Estimates for ideal, clean interfaces

* NaInSe2(10-14) with a Sb2Se3(101) overlayer: ML-estimated r²SCAN+rVV10 work per unit area to separate the interface into two free surfaces 0.29 J/m²
* TaRuSb(110) with a BaAl2O4(0001) overlayer: ML-estimated r²SCAN+rVV10 work per unit area to separate the interface into two free surfaces 1.56 J/m²
* Ta(110) on MgTiO3(0001) (ilmenite structure): ML-estimated r²SCAN+rVV10 (remark: this method failed a lab check: a work of adhesion's change between two substrates) reversible work per unit area to separate the interface into two free surfaces 1.85 J/m²
* Pbcn V2C(010) on R-3m KNdTe2(10-14): ML-estimated r²SCAN+rVV10 (remark: this method failed a lab check: work of separation) work per unit area to separate the interface into two free surfaces 1.82 J/m²
* I-42d CuGaTe2(110) on P-43m Cu3TaTe4(110): ML-estimated r²SCAN+rVV10 work per unit area to separate the interface into two free surfaces 0.57 J/m²
* Sr(001)/Nb-terminated Nb2AlC(0001): ML-estimated r²SCAN+rVV10 (remark: this method has passed no lab check, and failed one on pairs that react) reversible work per unit area to separate the interface into two free surfaces 1.9 J/m²
* R-3m Bi3Se4(0001) on Fm-3m SrSe(100): ML-estimated r²SCAN+rVV10 (remark: this method failed a lab check: work of separation) work per unit area to separate the interface into two free surfaces 0.27 J/m²
* trigonal SiO2(01-11) with a VH2(110) overlayer: ML-estimated r²SCAN+rVV10 (remark: this method failed a lab check: work of separation) work per unit area to separate the interface into two free surfaces 1.64 J/m²